Surrogate-model predictions

According to ML-predicted r²SCAN+rVV10, F-43m GaN(110) on I4/mmm Ca4P2O(101) has a work of separation of 1.4 J/m².